Surrogate-model predictions for known or invented materials (not first-principles results):

| Formula | Symmetry | Case | Functional | Remark | (0/-1) acceptor level above the valence band [eV] |
|---|---|---|---|---|---|
| GeO | Pca2₁, no. 29 | Al_Ge center | ML-r2SCAN+rVV10 with HSE06 band edges | further charges may be stable | 1.37 |